Estimated by a model fitted to DFT

With ML-estimated HSE, we obtain for diffusion of interstitial vanadium in cubic ordered Si₀.₅Ge₀.₅ [F4̄3m] (ordered zinc-blende, charge state 0) a migration barrier of 1.47 eV.
Calculations on B substituting for In neighboring As substituting for O in cubic In₂O₃ with estimated HSE yield an E_bind (As_O⁻ + B_In⁰ -> (As_O–B_In)⁻, positive = bound) of 1.21 eV.
With ML-predicted HSE, we obtain for interstitial Co neighboring Bi substituting for C in 4H-SiC an E_bind (neutral defects, positive = bound) of 1.08 eV.
With ML-estimated HSE, we obtain for Mn on Al's site next to interstitial H in wurtzite AlN [P63mc] (remark: shallow levels aren't counted) a (0/2−) transition level above the valence band of 4.08 eV.
With surrogate r²SCAN, we obtain for diffusion of interstitial As in cubic ZnTe [F4̄3m] (zinc-blende, charge state +2) a migration barrier of 0.81 eV.
With ML-HSE, we obtain for interstitial H neighboring Nb substituting for Al in alpha-Al₂O₃ an E_bind (Nb_Al⁰ + Hᵢ⁺ -> (Nb_Al–Hᵢ)⁺, positive = bound) of 1.15 eV.
With ML-estimated HSE, we obtain for interstitial Li neighboring interstitial H in cubic GaP an E_bind (Hᵢ⁻ + Liᵢ⁺ -> (Hᵢ–Liᵢ)⁰, positive = bound) of 0.93 eV.
Calculations on diffusion of interstitial Co in monoclinic ZrO₂ [P2₁/c] (monoclinic, charge state +2) with estimated r²SCAN yield a migration barrier of 3.16 eV.